Estimates for ideal, clean interfaces

{"formula": "TbHg(100) on top of TbZn(111)", "xc": "ML-estimated r²SCAN+rVV10", "work of separation [J/m²]": 2.2}
{"formula": "Ti3Al(10-10) on top of FePt(001)", "xc": "ML-estimated r²SCAN+rVV10", "work of separation [J/m²]": 5.2}